| formula | functional | remark | electron barrier [eV] |
|---|---|---|---|
| RbLuS2(0001) contacted by titanium aluminum carbide 312 (0001), coincidence cell 2 | ML-r2SCAN+rVV10 with HSE06 band edges | this method failed a lab check | 3.0 |
| I4/mmm Gd2BiO2(001) on P63mc CdSe(10-10) | ML-r2SCAN+rVV10 with HSE06 band edges | this method failed a lab check; 4f levels left out | -0.3 |
| boron(10-11) contacted by ditungsten carbide (101) | ML-r2SCAN+rVV10 with HSE06 band edges | this method failed a lab check | 1.4 |
| zinc fluoride (100) contacted by LuPd(111), coincidence cell 2 | ML-r2SCAN+rVV10 with HSE06 band edges | this method failed a lab check | 0.6 |
| calcium fluoride (111) contacted by VNi3(112), coincidence cell 2 | ML-r2SCAN+rVV10 with HSE06 band edges | this method failed a lab check | 3.2 |
| AlGa3N4(010) [wurtzite (11-20)] contacted by tantalum carbide (100) | ML-r2SCAN+rVV10 with HSE06 band edges | this method failed a lab check | 1.3 |
| yttrium orthovanadate (110) contacted by copper germanium telluride (101) | ML-r2SCAN+rVV10 with HSE06 band edges | this method failed a lab check | 0.4 |
| strontium molybdate (001) contacted by YGe3(010) | ML-r2SCAN+rVV10 with HSE06 band edges | this method failed a lab check | 0.4 |